## amorphous Ta1O1.82N0.45 on 4H-SiC
ML-r2SCAN with hybrid band edges results
remark: a learned potential made the glass; this method failed a lab check
conduction band offset (insulator relative to the semiconductor): -0.08 eV